Approximate values from a learned model for materials that may not exist:

With ML-DFT-r2SCAN, we obtain for the interface between largely disordered TiZr and a-ZrO2, with 7 interfacial O atoms per nm² (remark: a learned potential made the glass; this method failed a lab check) a Φm,eff of 3.5 eV.
With ML-DFT-r2SCAN, we obtain for CuLuSrS3(130) surface (Cmcm, #63) an ionization potential of 4.1 eV.
Calculations on RuIn2TiU8 (Pmmm, #47) with ML-DFT (LDA) yield an estimated Eg of 0.0 eV.
With an ML model of the study of adsorption in HSE06 (starting from r2SCAN+rVV10's structures), we obtain for the (011) surface of MgSb (Pnma) an E_ads of CO (HSE06) of -0.3 eV.
Calculations on SnMgP2 (P-4m2, #115) with ML-r2SCANh (remark: without LO-TO splitting) yield a highest phonon wavenumber at q = 0 (without LO–TO splitting) of 368 1/cm.
With ML-DFT-PBEsol, we obtain for the (101) surface of Hg11Ge6 (Amm2) a surface energy per unit area of 0.4 J m⁻².
Calculations on Co20AlMg3LaSi19 (Cmcm, #63) with ML-DFT-r2SCAN yield an estimated Eg of 0.0 eV.
With ML-r2SCAN+rVV10, we obtain for HfN(110) (rock salt type) covered by Sn(100) (remark: this method failed a lab check) an interface separation energy of 2.2 J m⁻².
With ML-DFT-r2SCAN, we obtain for MgSi2(110) surface (I4/mmm, #139) an energy of hydrogen adsorption with the regularized-restored SCAN (r²SCAN) functional of -0.1 eV.
With an ML model of a dielectric-dependent hybrid with spin–orbit coupling, we obtain for the β-Ga0.75Al1.25O3–β-Ga1.5Al0.5O3 heterointerface, (−201) orientation, at the in-plane lattice constant of β-AlGaO3 (remark: this method failed a lab check) a valence band offset (β-Al1.25Ga0.75O3 relative to β-Al0.5Ga1.5O3) of -0.3 eV.
Calculations on Dy2Eu3Si3(11-22) surface (P6_3/mcm, #193) with ML-DFT-r2SCAN yield an OH adsorption energy (r2SCAN) of -2.6 eV.
Calculations on the (10-10) surface of Hf6PdTe2 (P-62m) with an ML model of the study of adsorption in HSE06 (starting from r2SCAN's structures) yield a HSE06 adsorption energy of H of -1.4 eV.
With ML-DFT-PBEsol, we obtain for Hf6TlNa2N9(0001) surface (P-31m, #162) an ionization potential of 2.6 eV.
Calculations on glassy silicon yttrium hafnium oxynitride (Si0.6Y0.28Hf0.12O1.09N0.513) with ML-DFT-r2SCAN (remark: a learned potential made the glass) yield a DC dielectric constant of 11.
With ML-r2SCAN+D3, we obtain for glassy S0.4As0.34Ge0.26 (remark: a learned potential made the glass) a formation energy E_f of -0.1 eV per atom.
With ML-DFT-PBEsol, we obtain for Cr2ZrSi2 (I4/mmm, #139) a ρ(300 K) of 34 μΩ cm.
Calculations on MoSr2O4 (Immm, #71) with ML-DFT-HSE06 yield an estimated Eg of 0.1 eV.
With ML-r2SCAN with HSE06 band edges, we obtain for a Cu_Mg center in GaMg2CuSe4 (I-42m, #121) (in the growth that favours it most) (remark: further charges may be stable) an energy of defect formation with the Fermi level at the gap centre of 0.1 eV.
Calculations on the PdTe2–1L-MoSe2 interface with ML-r2SCAN+rVV10 yield an energy per unit area to separate the interface into unrelaxed slabs of 0.3 J m⁻².
Calculations on glassy Y0.57Ta0.43O1.93 with ML-r2SCAN+rVV10 (remark: a learned potential made the glass) yield a ΔEf of -3.5 eV per atom.
Calculations on ZnRa2Sb2 (Ibam, #72) (temperature: 300) with ML-r2SCAN+rVV10 yield a directionally averaged lattice thermal conductivity κl at 300 K for a monoisotopic composition (Peierls–Boltzmann equation, r2SCAN) of 1.4 W m-1 K-1.
With ML-DFT-r2SCAN, we obtain for AlSnTaO6 (P63cm) an effective hole mass of 2.7 m0.
Calculations on a dilute Mo solute in Ag (I4/mmm) with ML-DFT-r2SCAN yield a solution energy E_sol (elemental solute reference) of 2.7 eV.
With ML-DFT-HSE06, we obtain for C10H24Ta2O4 (I-43m) an estimated Eg of 3.6 eV.